Estimates, from a fitted model

For each compound: ML-estimated compression modulus [GPa]; ML-estimated thermal conductivity κ [W/(m K)]; ML-estimated Debye temperature [K]; ML-estimated average atomic volume [Å³]; ML-estimated enthalpy of formation [eV/atom]
Au$_2$ZrSr$_3$O$_8$ = 115 1.65 345 14.15 -2.32
CoIn$_2$O$_4$ = 177 7.8 421 12.37 -1.75
Lu0.8Ho0.2 = 46.1 12.0 177 29.7 -0.11
NdAl₀.₇In₀.₃ = 58 5.3 241 26.6 -0.54
Ca$_3$S = 32.1 41.9 294 32.3 -1.19
ZnMn$_2$S$_3$ = 60 3.26 304 20.6 -1.01
Co$_4$CeAs$_{12}$ = 119 5.4 405 17.05 -0.44
Zr10TlN3 = 137 9.5 316 18.36 -1.00
Be$_{0.94}$B$_{0.06}$O = 182 34.3 1088 7.75 -3.07
HfS$_2$O$_8$ = 88 3.65 439 11.52 -2.14
AgK$_5$Te$_{12}$ [P2$_1$] = 17.8 0.55 153 36.6 -0.57
Zr$_2$HoLiCN$_4$ = 154 4.52 517 12.14 -1.46
In4Pb2S11Sb2 = 35.3 0.78 209 23.8 -0.54
MnTiSe3 = 46.9 1.47 237 21.1 -1.06
Sr$_2$H$_6$Pd = 42.9 11.3 347 12.12 -0.51
GaDyMg [P$\bar{6}$2m] = 66 2.67 338 22.4 -0.53
KSi$_3$HS$_7$ = 18.0 1.50 247 22.8 -0.89
Au$_2$N$_6$ = 16.4 4.59 161 15.34 0.81
Sm1.79Bi0.21Ir2O7 = 196 2.99 379 12.50 -2.16
Tl$_{1.89}$Cd$_{0.11}$Cu$_2$O$_7$ = 102 3.24 299 12.65 -0.62
SrTe$_{0.1}$W$_{0.9}$O$_3$ = 153 5.3 387 13.51 -2.65
Cr$_{1.8}$Fe$_{1.2}$Ni = 157 16.9 452 11.95 -0.03
Bi$_2$Mn$_2$Sr = 37.1 3.30 185 29.5 -0.38
Li3Ba2NbN4 = 68 2.14 355 15.32 -0.98
SnLa$_2$S$_4$ = 64 0.97 267 24.1 -1.89
LaSi$_4$ = 87 20.4 414 19.89 -0.36
CaSb2F12 = 21.2 1.57 255 14.76 -2.74
ordered K$_{1.5}$Li$_{1.5}$FeF$_6$ = 43.3 2.30 386 13.57 -2.95
PdNiO2 = 179 45.8 398 10.54 -0.98
Zr$_{0.85}$Fe$_{0.15}$ = 98 8.0 264 21.3 -0.10
Ca$_{2.97}$P$_{0.03}$Fe$_{1.96}$Al$_{0.04}$Si$_3$O$_{12}$ = 156 7.3 724 10.95 -2.99
ZrP$_2$S$_7$ [Pbca] = 17.6 2.22 238 24.3 -0.77